Crystal; Symmetry; Theory; Static dielectric constant κ
triclinic C10H9BrCuNS; #2; ML-r2SCAN and r2SCAN+rVV10; 4.30
monoclinic KFeC6O6N3·4H2O; #13; ML-r2SCAN+rVV10 and HSE06; 5.54
orthorhombic Cs2AgSb; #63; ML-r2SCANh; 10.5
monoclinic LiAlP2O7; #4; ML-r2SCAN+U and HSE06; 5.68
trigonal Na2Pd(SO4)2; #143; ML-r²SCAN; 5.97
Sr8P5I; I-4; ML-r2SCAN and r2SCAN+rVV10; 17.3
monoclinic Sr3CoZr2O9; #12; ML-r2SCAN+U and HSE06; 40.1
tetragonal Th2Pd2InSb; #122; ML-r²SCAN; 26.2
monoclinic RbCuAu2S2; #12; ML-r2SCAN and r2SCAN+rVV10; 8.2
rhombohedral Bi2GeS4; #166; ML-r2SCAN and r2SCAN+rVV10; 159
tetragonal Li2La2Sn3O10; #139; ML-r²SCAN; 25.4
triclinic sodium tantalate; #2; ML-r²SCAN; 11.3